# Values estimated by a neural network for real and hypothetical materials

CaLaMgNbO6 (No. 1), at a temperature of 300 K by ML-r²SCAN => κph with boundary scattering for 100 nm grains 2.27 W/m-K
Ba2SrSb2 (No. 36), at a temperature of 300 K by ML-r2SCAN+rVV10 => κph with boundary scattering for 100 nm grains 0.62 W/m-K
CoLuO3 (No. 167), at a temperature of 300 K by ML-r2SCAN+U => κph with boundary scattering for 100 nm grains 5.1 W/m-K
Pb5SnS6 (No. 12), at a temperature of 300 K by ML-r2SCAN+rVV10 => κph with boundary scattering for 100 nm grains 0.97 W/m-K
Ni(BrO4)2·6H2O (P-3), at 300 K by ML-r2SCAN+rVV10 => κph with boundary scattering for 100 nm grains 1.66 W/m-K
Ba3Gd2MoO9 (No. 194), at a temperature of 300 K by ML-r2SCAN+U => κph with boundary scattering for 100 nm grains 1.28 W/m-K
MgBa2Te3 (No. 71), at a temperature of 300 K by ML-r2SCAN+rVV10 => κph with boundary scattering for 100 nm grains 1.04 W/m-K
Sr3AlS4F (No. 140), at a temperature of 300 K by ML-r²SCAN => κph with boundary scattering for 100 nm grains 1.06 W/m-K